Estimated by a model fitted to DFT

According to estimated r2SCAN+rVV10, Pm-3m NdHg(110) on C2/m SrBi2O4(100) (remark: this method failed a lab check: work of separation) has a work of separation W_sep of 1.02 J/m2.
At the estimated r2SCAN+rVV10 level, the IrO2 (101)–Sr (111) interface (remark: this method has passed no lab check, and failed one on pairs that react) shows a work of separation W_sep of 3.16 J/m2.